compound & functional & remark & result \\
\hline
cubic BaS (100) on Ag2BaSe2 (0001) [P-3m1] & ML-r²SCAN+rVV10 with HSE06 band edges & - & barrier height for holes going from BaS to Ag2BaSe2 -0.7 eV \\
4H-CdBr2 (0001) [4H polytype] on cubic Si (111), fit 2 & ML-r²SCAN+rVV10 with HSE06 band edges & - & barrier height for holes going from CdBr2 to Si -2.8 eV \\
tetragonal TeO2 (110) on cubic Ge (100) & ML-r²SCAN+rVV10 with HSE06 band edges & - & barrier height for holes going from TeO2 to Ge -2.5 eV \\
trigonal Pr2O2S (01-11) on tetragonal MgF2 (110) & ML-r²SCAN+rVV10 with HSE06 band edges & 4f levels left out & barrier height for holes going from Pr2O2S to MgF2 4.8 eV \\
rhombohedral BaGeF6 (11-20) on hexagonal MoTe2 (0001), fit 2 & ML-r²SCAN+rVV10 with HSE06 band edges & - & barrier height for holes going from BaGeF6 to MoTe2 -5.5 eV \\
spinel MgSc2S4 (110) on tetragonal BaTiO3 (100) & ML-r²SCAN+rVV10 with HSE06 band edges & - & barrier height for holes going from MgSc2S4 to BaTiO3 1.4 eV \\
P63/mmc MoS2(0001) on Pmn21 Cu2MgSiS4(010) & ML-r²SCAN+rVV10 with HSE06 band edges & - & barrier height for holes going from MoS2 to Cu2MgSiS4 0.3 eV \\
cubic KMgF3 (110) on hexagonal ZnO (11-20) & ML-r²SCAN+rVV10 with HSE06 band edges & - & barrier height for holes going from KMgF3 to ZnO -3.5 eV \\
Pm-3m KNiF3(100) on I41/amd TiO2(101) & ML-r²SCAN+rVV10 with HSE06 band edges & - & barrier height for holes going from KNiF3 to TiO2 -0.3 eV \\
monoclinic Pb2O3 (10-1) on tetragonal CuGaS2 (110) & ML-r²SCAN+rVV10 with HSE06 band edges & - & barrier height for holes going from Pb2O3 to CuGaS2 -0.9 eV \\
R-3m GeSb2Te4(0001) on Fm-3m Rb2O(110) & ML-r²SCAN+rVV10 with HSE06 band edges & - & barrier height for holes going from GeSb2Te4 to Rb2O 0.4 eV \\
half-Heusler HoAuSn (110) on tetragonal GeO2 (110) & ML-r²SCAN+rVV10 with HSE06 band edges & 4f levels left out & barrier height for holes going from HoAuSn to GeO2 3.6 eV \\
tetragonal Zn3P2 (100) on cubic NaCl (110), fit 3 & ML-r²SCAN+rVV10 with HSE06 band edges & - & barrier height for holes going from Zn3P2 to NaCl 4.3 eV \\
P42/mnm GeO2(110) on Fm-3m SrCl2(110) & ML-r²SCAN+rVV10 with HSE06 band edges & - & barrier height for holes going from GeO2 to SrCl2 -0.6 eV \\
cubic BP (111)A on monoclinic Ga2O3 (100) & ML-r²SCAN+rVV10 with HSE06 band edges & - & barrier height for holes going from BP to Ga2O3 3.5 eV \\
cubic BaO (100) on cubic SrS (100) & ML-r²SCAN+rVV10 with HSE06 band edges & - & barrier height for holes going from BaO to SrS -0.1 eV \\
cubic CaO (100) on PbFCl-type BaHBr (001) & ML-r²SCAN+rVV10 with HSE06 band edges & - & barrier height for holes going from CaO to BaHBr 1.1 eV \\
P-3m1 Mg3Sb2(0001) on Pnma CaSnO3(010), fit 3 & ML-r²SCAN+rVV10 with HSE06 band edges & - & barrier height for holes going from Mg3Sb2 to CaSnO3 3.7 eV \\
cubic BaSnO3 (110) on orthorhombic RbO (001) & ML-r²SCAN+rVV10 with HSE06 band edges & - & barrier height for holes going from BaSnO3 to RbO -2.3 eV \\
P63mc InN(10-10) on P63/mmc YCuO2(11-20) & ML-r²SCAN+rVV10 with HSE06 band edges & - & barrier height for holes going from InN to YCuO2 0.1 eV \\
R-3 CaSnO3(0001) on F-43m BN(110) & ML-r²SCAN+rVV10 with HSE06 band edges & - & barrier height for holes going from CaSnO3 to BN 1.7 eV \\
trigonal MgI2 (0001) on cubic InSb (111)A & ML-r²SCAN+rVV10 with HSE06 band edges & - & barrier height for holes going from MgI2 to InSb -2.8 eV \\
antifluorite Mg2Si (110) on rhombohedral GeTe (11-20) & ML-r²SCAN+rVV10 with HSE06 band edges & - & barrier height for holes going from Mg2Si to GeTe -0.1 eV \\
P63mc CdSe(11-20) on Fd-3m Ge(100) & ML-r²SCAN+rVV10 with HSE06 band edges & - & barrier height for holes going from CdSe to Ge -1.4 eV \\
rhombohedral CaSnF6 (01-12) on orthorhombic BaTiO3 (010) & ML-r²SCAN+rVV10 with HSE06 band edges & - & barrier height for holes going from CaSnF6 to BaTiO3 -3.8 eV \\
tetragonal BaZrN2 (001) on rhombohedral GeSb2Te4 (0001), fit 2 & ML-r²SCAN+rVV10 with HSE06 band edges & - & barrier height for holes going from BaZrN2 to GeSb2Te4 0.0 eV \\
rock-salt CdO (100) on orthorhombic BiInO3 (100) & ML-r²SCAN+rVV10 with HSE06 band edges & - & barrier height for holes going from CdO to BiInO3 0.0 eV \\
orthorhombic BiVO4 (010) on tetragonal ZrO2 (001) & ML-r²SCAN+rVV10 with HSE06 band edges & - & barrier height for holes going from BiVO4 to ZrO2 0.5 eV \\
cubic Dy2O3 (110) on monoclinic Ta2O5 (110) & ML-r²SCAN+rVV10 with HSE06 band edges & 4f levels left out & barrier height for holes going from Dy2O3 to Ta2O5 0.0 eV \\
half-Heusler VFeSb (110) on zircon-type HfSiO4 (110) & ML-r²SCAN+rVV10 with HSE06 band edges & - & barrier height for holes going from VFeSb to HfSiO4 4.2 eV \\
tetragonal PbF4 (001) on tetragonal PtS (110) & ML-r²SCAN+rVV10 with HSE06 band edges & - & barrier height for holes going from PbF4 to PtS -3.2 eV \\
P4/nmm BaHI(001) on Pm-3m SrTiO3(110) & ML-r²SCAN+rVV10 with HSE06 band edges & - & barrier height for holes going from BaHI to SrTiO3 1.3 eV \\